Surrogate-model predictions

With estimated HSE06, we obtain for the chlorine-nitrogen pair (ClC–NC) in 4H-SiC a pair binding energy (positive = bound) for Cl_C (q = 0) + N_C (q = +1) ⇌ (Cl_C–N_C) (q = +1) of 0.28 eV.

Calculations on Bi migration by the interstitial mechanism in ZnTe (space group F-43m) (zinc-blende, charge +1) with ML-r2SCAN yield a migration barrier of 0.94 eV.